Estimates, from a fitted model

Each compound, then its ML-estimated static dielectric constant
Ca0.52Sr0.48RuO3: 21
Ba2Al0.75Yb0.25NbCe0.018O6.04: 30
OsMgLa2O6: 20
Pr2TiO4.8S0.2: 28
silver tellurate: 10
ZnTa2ZrO8: 26
TaZrCeO6: 31
VTiEuO6: 20
Bi3NdBa4O10: 32
Sr2HfSi2O8: 11
Sr0.81Ca0.19CuO2: 15
MgVSiO5H: 9
MoCoSe4: 15
Nd2O5SrZn: 22
WAlLaO6: 23
BaPO2Br: 8
LiF0.3Cl0.7: 11
C2O2SI: 4.6
Mg4NdPm6B3O19: 18
AuDySO5: 10
NdCa2SbO6: 17
GaEuRb2Ge4O12: 8
Br3OAs: 5.6
technetium tetrafluoride: 6.0